Surrogate-model predictions for materials that may not exist (not simulated directly).

* CsCBi (R3m, #160), (011̄2)-oriented surface: ML-r2SCAN ionization energy 2.81 eV
* samarium pyrogermanate (P2₁/c, #14), (101̄)-oriented surface: ML-r2SCAN (remark: 4f levels left out) ionization energy 6.77 eV
* NaDyCl4 (P2/c), (010) surface: ML-r2SCAN (remark: 4f levels left out) ionization energy 7.85 eV
* Cu₃Cr₂MoO₉ (P6₃/mmc, #194), (112̄0)-oriented surface: ML-r2SCAN ionization energy 5.53 eV
* BaCH₄ (Pnma, #62), (011)-oriented surface: ML-r2SCAN ionization energy 4.56 eV
* Mg₂SmGaO₅ (Ima2, #46), (001)-oriented surface: ML-r2SCAN (remark: 4f levels left out) ionization energy 6.23 eV
* Li₂BaSnSe₄ (I4̄2m, #121), (101)-oriented surface: ML-r2SCAN+rVV10 ionization energy 4.84 eV
* tantala (I4/m, #87), (211)-oriented surface: ML-r2SCAN ionization energy 7.34 eV
* K2CeUO6 (Fm-3m), (100) surface: ML-r2SCAN ionization energy 4.46 eV
* TaVO₅ (P4̄m2, #115), (114)-oriented surface: ML-r2SCAN+rVV10 ionization energy 8.22 eV
* Cr₂VGdO₆ (Pm, #6), (001)-oriented surface: ML-r2SCAN ionization energy 3.86 eV
* RbSrBiSnSe₄ (I4̄, #82), (101)-oriented surface: ML-r2SCAN ionization energy 4.30 eV
* Hf₂(CN₂)N₂ (Immm, #71), (011)-oriented surface: ML-r2SCAN ionization energy 5.76 eV
* Hg₂BaCuF₈ (I4/mmm, #139), (112)-oriented surface: ML-r2SCAN ionization energy 6.95 eV
* lanthanum chloromolybdate (P2₁/c, #14), (001)-oriented surface: ML-r2SCAN ionization energy 8.53 eV
* digallium tritelluride (C2/m, #12), (100)-oriented surface: ML-r2SCAN ionization energy 5.15 eV